Estimated by a model fitted to DFT

We ran surrogate r²SCAN+rVV10 on Pnma SrRuO3(010) on a Pnma ZrGe(110) substrate and found that its W_sep is 3.15 J m-2.
We ran surrogate r²SCAN+rVV10 on Pm-3m TmAu(111) on an I41/amd Mo2N(001) substrate and found that its W_sep is 2.91 J m-2.
We ran surrogate r²SCAN+rVV10 on Fm-3m NbN(100) on R-3 Y6WO12(01-12) (remark: this method failed a lab check: work of separation) and found that its W_sep is 1.71 J m-2.
We ran surrogate r²SCAN+rVV10 on Pm-3m TmAu(110) on P21/m Ta2Se3(10-1) and found that its W_sep is 1.7 J m-2.